Machine-learning estimates for known or invented materials

Calculations on KMnCrF₆ [P321] with ML-r2SCAN+U yield an energy distance to the next-lowest conduction band with the same spin orientation of 0.0 eV. Calculations on Rb₆Pu₃Tl₅Fe₂Br₆Cl₁₈ [P1] with ML-r2SCAN+rVV10 yield an energy distance to the next-lowest conduction band with the same spin orientation of 0.0 eV. With ML-DFT (r2SCAN), we obtain for K₂CuBr₂F₂ [P6₃] an energy distance to the next-lowest conduction band with the same spin orientation of 0.3 eV. Calculations on ordered K₀.₅Rb₀.₅NiCl₃ [Cc] with ML-r2SCAN+U+rVV10 yield an energy distance to the next-lowest conduction band with the same spin orientation of 0.0 eV. With ML-DFT (r2SCAN), we obtain for Na2IrF6 [C2/m] an energy distance to the next-lowest conduction band with the same spin orientation of 2.5 eV. Calculations on KLiCaNiF₆ [Fdd2] with ML-r2SCAN+U yield an energy distance to the next-lowest conduction band with the same spin orientation of 0.0 eV. With ML-DFT (r2SCAN), we obtain for ordered K₂Rb₀.₅Na₀.₅RuBr₆ [P2₁/c] an energy distance to the next-lowest conduction band with the same spin orientation of 0.0 eV. Calculations on FeCrPuO₆ [P3̄1c] with ML-r2SCAN+U yield an energy distance to the next-lowest conduction band with the same spin orientation of 0.0 eV.